Surrogate-model predictions

Calculations on the interstitial La atom in charge state +3 in BAs (space group F-43m) (zinc-blende) with ML-HSE06 yield a long-range migration barrier of 2.45 eV. With ML-r2SCAN, we obtain for the Co interstitial in charge state 0 in Al2O3 (corundum) a migration barrier of 1.7 eV.